| compound | symmetry | functional | result |
|---|---|---|---|
| Na$_2$CuSb | Cmcm | ML-HSE06 hybrid DFT | electronic permittivity 9.5 |
| AgAsTeO$_6$ | P$\bar{3}$1c | ML-r2SCAN meta-GGA | static dielectric constant 8.9 |